# Approximate values from a learned model (not simulated directly)

Calculations on the (10-11) surface of Sn<sub>2</sub>As<sub>2</sub>S [#164] with ML-r²SCAN+rVV10 yield an ionization energy of 5.2 eV. Calculations on the (102) surface of GaBe<sub>2</sub>LiTe<sub>4</sub> [#121] with ML-DFT (r2SCAN) yield an ionization energy of 5.5 eV. Calculations on the (10-1) surface of La<sub>2</sub>CaO<sub>4</sub> [#15] with ML-DFT (r2SCAN) yield an ionization energy of 4.7 eV. Calculations on the (120) surface of GaIn4Sb5 [I-4] with ML-DFT (r2SCAN) yield an ionization energy of 4.7 eV. Calculations on the (10-1) surface of V<sub>2</sub>SnO<sub>7</sub> [#15] with ML-r²SCAN+U+rVV10 yield an ionization energy of 8.5 eV. With ML-DFT (r2SCAN), we obtain for the (100) surface of Na<sub>4</sub>TeO<sub>5</sub> [#136] an ionization energy of 4.5 eV. Calculations on the (001) surface of ZrThPb<sub>2</sub>O<sub>6</sub> [#51] with ML-DFT (r2SCAN) yield an ionization energy of 5.0 eV. With ML-DFT (r2SCAN), we obtain for the (01-11) surface of Sn<sub>4</sub>Ca<sub>3</sub>Mg<sub>3</sub>Te<sub>2</sub>O<sub>18</sub> [#150] an ionization energy of 5.3 eV. With ML-r²SCAN+rVV10, we obtain for the (10-11) surface of NiGaHfLiS<sub>6</sub> [#160] an ionization energy of 5.6 eV. With ML-DFT (r2SCAN), we obtain for the (100) surface of AlBa<sub>9</sub>S<sub>3</sub>O<sub>4</sub>F<sub>7</sub> [#6] an ionization energy of 3.6 eV. With ML-DFT (r2SCAN), we obtain for the (010) surface of Al<sub>2</sub>Sc<sub>2</sub>SrO<sub>7</sub> [#63] an ionization energy of 4.8 eV. With ML-DFT (r2SCAN), we obtain for the (10-11) surface of PbAl<sub>2</sub>O<sub>7</sub>B<sub>2</sub> [#155] an ionization energy of 6.5 eV. With ML-r²SCAN+rVV10, we obtain for the (011) surface of MgC<sub>2</sub>O<sub>5</sub> [#2] an ionization energy of 7.7 eV. With ML-r²SCAN+rVV10, we obtain for the (100) surface of Bi<sub>2</sub>VTe<sub>2</sub>Se<sub>2</sub> [#62] an ionization energy of 4.5 eV. Calculations on the (11-20) surface of InAlSn3N4 [P3m1] with ML-DFT (r2SCAN) yield an ionization energy of 4.6 eV. Calculations on the (10-17) surface of ZrY<sub>3</sub>K<sub>3</sub>S<sub>8</sub> [#166] with ML-r²SCAN+rVV10 yield an ionization energy of 5.0 eV.